These calculated values have been blurred a little, so none is exact.

Note on the (Ga_Zr + C_O) complex in m-zirconia: metastable transition level above valence band (0/-1) with approximate r2SCAN meta-GGA is about 3.04 eV.
For the metastable transition level above valence band (+1/0) of the (v_O + Al_Ga) complex in monoclinic IGZO (InGaZnO4) (No. 10, ordered alloy), approximate r2SCAN meta-GGA yields about 1.47 eV.
We report the approximate r2SCAN meta-GGA metastable transition level above valence band (-1/-2) for the (v_Ga + Hf_Ga) complex in beta-gallium oxide (No. 12) (remark: Hf_Ga–v_Ga can rearrange into a lower defect) as about 0.52 eV.
At the approximate r2SCAN meta-GGA level, the metastable transition level above valence band (0/-1) for the (F_i + F_i) complex in 4H-silicon carbide (No. 186) is 1.1 eV.
The approximate r2SCAN meta-GGA functional places the metastable transition level above valence band (-1/-2) for the (Ge_Si + Ge_Si) complex in low quartz (silica) (remark: Ge_Si–Ge_Si(-2) has rearranged away from the named sites; some electrons of Ge_Si–Ge_Si(-2) may be the host's own; the host may rearrange around Ge_Si–Ge_Si(-2)) at about 6.09 eV.
Approximate r2SCAN meta-GGA puts the metastable transition level above valence band (+4/+3) for the (N_O + Ge_In) complex in bixbyite indium oxide at -0.15 eV.
For the metastable transition level above valence band (-1/-2) of the (Zr_Hf + Sn_Hf) complex in monoclinic hafnium oxide, approximate r2SCAN meta-GGA yields about 3.4 eV.
The approximate r2SCAN meta-GGA number for the metastable transition level above valence band (0/-1) of the (O_i + Ge_Si) complex in beta-silicon nitride is about 2.04 eV.
Going by approximate PBE0, the metastable transition level above valence band (+8/+7) for the (v_O + C_O) complex in bixbyite indium oxide (remark: C_O–v_O(+8) may not be converged; the host may rearrange around C_O–v_O(+8)) should be about 1.7 eV.
With the approximate r2SCAN meta-GGA functional, the metastable transition level above valence band (-1/-2) for the (Y_Zr + Y_Hf) complex in monoclinic ordered Hf0.5Zr0.5O2 (No. 7, ordered alloy) works out to about 0.40 eV.
We report the approximate r2SCAN meta-GGA metastable transition level above valence band (+3/+2) for C on O's site next to Mg on Hf's site in monoclinic HfO2 (P21/c) as 0.77 eV.
Approximate HSE06 hybrid DFT metastable transition level above valence band (-2/-3) for the (H_i + Mg_Si) complex in α-quartz silica (No. 154) (remark: Mg_Si–H_i(-3) is lower with its parts further apart; the host may rearrange around Mg_Si–H_i(-3); Mg_Si–H_i(-3) may not be converged): about 5.87 eV.
For the (N_O + F_O) complex in anatase titanium dioxide (No. 141), we find the approximate HSE06 hybrid DFT metastable transition level above valence band (+2/+1) to be about 2.25 eV.
